Formula; Space group; Case; Method; Remark; Result
Co5Pd3(111) surface; P2/m, No. 10; -; ML-DFT-r2SCAN; -; E_surf 1.83 J m⁻²
Ac6LaGa2N9; P21212, No. 18; -; ML-HSE06 with spin-orbit coupling where it matters, averaged at 300 K; -; HSE06 mean hole effective mass mh* 1.32 m_0
largely disordered La3Ru on amorphous ZrO2; -; -; ML-DFT-r2SCAN; "a learned potential made the glass; this method failed a lab check"; effective work function of the metal on the dielectric 3.52 eV
LiBaInSb2; I-4m2, No. 119; -; ML-r2SCAN+rVV10; -; shear modulus 19.6 GPa
amorphous SiO2/HfO2 with a mixed-oxide dipole layer (50% Bi, 50% Na); -; -; ML-DFT-r2SCAN; "a learned potential made the glass; this method failed a lab check; the HfO2 is largely crystalline"; threshold-voltage change (ΔVTH) -1.258 V
Fe61W23Sc16 metallic glass; -; -; ML-DFT-r2SCAN; "a learned potential made the glass; the modulus is about 15% above a fully relaxed glass's"; modulus of elasticity 123 GPa
K2Pt3O8; C2/m, No. 12; -; ML-DFT-r2SCAN; -; estimated band-gap energy 0.00 eV
La2Ni6P3; P-62m, No. 189; -; ML-DFT-r2SCAN; -; formation energy -0.79 eV/atom
POI3; P-3m1, No. 164; -; ML-r2SCAN+rVV10; -; B0 13.6 GPa
Au(111)–wolframite-structured MgWO4(010) interface; -; -; ML-r2SCAN+rVV10; this method failed a lab check; ideal work of separation (W_sep) 0.54 J m⁻²
a-La0.67Si0.33O0.67N0.67; -; -; ML-r2SCAN with HSE06's shift; "a learned potential made the glass; this method failed a lab check"; estimated Tauc bandgap Eg 3.32 eV
PdAlSi2; P-3m1, No. 164; V_Pd[0] center, Pd-rich; ML-DFT-r2SCAN; -; defect formation enthalpy ΔHf 2.31 eV
W3Zn on amorphous ZrO2 with 2 O/nm² between them; -; -; ML-DFT-r2SCAN; a learned potential made the glass; unrelaxed Wad 2.96 J m⁻²
ZrMo2/BAs(110) metal-semiconductor junction; -; -; ML-DFT-r2SCAN; -; interface energy 0.37 J m⁻²
W2B/In2AsP(110) metal-semiconductor junction; -; -; ML-DFT-r2SCAN; -; interface energy 1.87 J m⁻²
Sr2Mo3O8; P-1, No. 2; -; ML-r2SCAN+U; without LO-TO splitting; top zone-centre optical mode 686 cm-1